Estimates, from a fitted model

Columns: ML-estimated shear modulus [GPa]; ML-estimated volume per atom V₀ [Å^3]; ML-estimated θ_D [K]; ML-estimated melting point [K]
AlNi2C, 72, 10.28, 447, 1500
WNbV, 67, 15.99, 324, 2500
Gd0.95As0.05, 22.5, 32.3, 179, 1500
Cr2SnO, 45.7, 14.34, 324, 1400
Pr2SbN, 40.6, 25.0, 255, 2000
EuMn4Al8, 70, 15.85, 464, 1500
Co0.9975B0.0025, 78, 11.03, 454, 1700
Ti3Si0.63Ge0.37C2 (P63/mmc), 136, 12.07, 745, 2500